Estimates for ideal, clean interfaces

Calculations on Ge(100) covered by NdGa2(10-11) with ML-estimated r2SCAN+rVV10 (remark: this method failed a lab check: work of separation) yield a work of separation (WoS) of 2 J/m^2.
Calculations on P21/c Co2Al9(001) on Imma BaAg2(121) with ML-estimated r2SCAN+rVV10 yield a work of separation (WoS) of 1.8 J/m^2.
Calculations on TiCoSb(110) covered by V(110) with ML-estimated r2SCAN+rVV10 (remark: this method failed a lab check: work of separation) yield a work of separation (WoS) of 4.4 J/m^2.
With ML-estimated r2SCAN+rVV10, we obtain for Ce(001) on ZrO2(210) (polar orthorhombic hafnia structure) (remark: this method failed a lab check: a work of adhesion's change between two substrates) an interfacial cleavage energy of 1.9 J/m^2.
Calculations on Ti2AlN(0001) covered by LiTl(111) with ML-estimated r2SCAN+rVV10 yield a work of separation (WoS) of 2.6 J/m^2.
With ML-estimated r2SCAN+rVV10, we obtain for Zr5Al3C(0001) covered by HfTe2(0001) a work of separation (WoS) of 1.4 J/m^2.
With ML-estimated r2SCAN+rVV10, we obtain for tetragonal ZrO2(100) covered by AcH2(110) (remark: this method failed a lab check: work of separation) a work of separation (WoS) of 1.2 J/m^2.
Calculations on PtTe2(0001) covered by IrSi(011) with ML-estimated r2SCAN+rVV10 yield a work of separation (WoS) of 1 J/m^2.
With ML-estimated r2SCAN+rVV10, we obtain for Ni3N(10-11) covered by FeAl3Si2(100) a work of separation (WoS) of 4.5 J/m^2.
Calculations on InGaSb2(100) [zincblende (110)] covered by AgInTe2(110) with ML-estimated r2SCAN+rVV10 yield a work of separation (WoS) of 1 J/m^2.
Calculations on LaNi2(111) covered by Ru(10-11) with ML-estimated r2SCAN+rVV10 yield a work of separation (WoS) of 3.6 J/m^2.
Calculations on P63/mmc Ti2AlN(0001) on Fm-3m Mg2Si(111) with ML-estimated r2SCAN+rVV10 (remark: this method failed a lab check: work of separation) yield a work of separation (WoS) of 2.3 J/m^2.
Calculations on Im-3m W(110) on C2/m TaTe2(20-1) with ML-estimated r2SCAN+rVV10 yield a work of separation (WoS) of 1.6 J/m^2.
Calculations on MoSe2(0001) covered by Pd(110) with ML-estimated r2SCAN+rVV10 (remark: this method failed a lab check: work of separation) yield a work of separation (WoS) of 1.5 J/m^2.
Calculations on Co2B(211) covered by Ru7B3(10-10) with ML-estimated r2SCAN+rVV10 yield a work of separation (WoS) of 4.7 J/m^2.
Calculations on P-3m1 CaMg2Sb2(0001) on Fm-3m GeTe(111) with ML-estimated r2SCAN+rVV10 yield a work of separation (WoS) of 0.5 J/m^2.
Calculations on Pm-3m ZrIr3(100) on Pm-3m Cu3Au(100) with ML-estimated r2SCAN+rVV10 yield a work of separation (WoS) of 4.1 J/m^2.
With ML-estimated r2SCAN+rVV10, we obtain for Rb2PtC2(11-20) covered by DyH2(110) (remark: this method failed a lab check: work of separation) a work of separation (WoS) of 0.9 J/m^2.
Calculations on R-3m RbSmSe2(10-11) on P63/mmc LaSeF(10-10) with ML-estimated r2SCAN+rVV10 yield a work of separation (WoS) of 0.6 J/m^2.
With ML-estimated r2SCAN+rVV10, we obtain for I4/mmm Pt2Si(101) on P63/mmc Nb2AlC(0001) a work of separation (WoS) of 4.3 J/m^2.
With ML-estimated r2SCAN+rVV10, we obtain for RhSi(100) covered by PaAs(100) a work of separation (WoS) of 2.4 J/m^2.
Calculations on MoSe2(0001) covered by YPd3(111) with ML-estimated r2SCAN+rVV10 (remark: this method failed a lab check: work of separation) yield a work of separation (WoS) of 1.3 J/m^2.
With ML-estimated r2SCAN+rVV10, we obtain for I4/mcm Cr5B3(112) on P6/mmm VB2(10-11) a work of separation (WoS) of 4.6 J/m^2.
With ML-estimated r2SCAN+rVV10, we obtain for KCl(110) covered by SrSb2O6(10-11) a work of separation (WoS) of 0.5 J/m^2.
Calculations on Ti8Se3(001) covered by Zn(0001) with ML-estimated r2SCAN+rVV10 yield a work of separation (WoS) of 2.1 J/m^2.
With ML-estimated r2SCAN+rVV10, we obtain for CaZn2P2(0001) covered by TaAs(103) (remark: this method failed a lab check: work of separation) a work of separation (WoS) of 0.9 J/m^2.
Calculations on LiZn(111) covered by Hf(10-11) with ML-estimated r2SCAN+rVV10 yield a work of separation (WoS) of 2.1 J/m^2.
With ML-estimated r2SCAN+rVV10, we obtain for Ac(111) covered by NbIr(100) a work of separation (WoS) of 3.7 J/m^2.
With ML-estimated r2SCAN+rVV10, we obtain for Ti(0001) on an Y2SiO5(001) substrate (remark: this method failed a lab check: a work of adhesion's change between two substrates) an interfacial cleavage energy of 1.8 J/m^2.
With ML-estimated r2SCAN+rVV10, we obtain for Ru(0001) covered by tetragonal YSi2(001) a work of separation (WoS) of 4.1 J/m^2.
With ML-estimated r2SCAN+rVV10, we obtain for Nb6C5(11-1) covered by VB(010) a work of separation (WoS) of 4.6 J/m^2.
With ML-estimated r2SCAN+rVV10, we obtain for CuRhO2(01-12) covered by HoMg(100) (remark: this method failed a lab check: work of separation) a work of separation (WoS) of 3.8 J/m^2.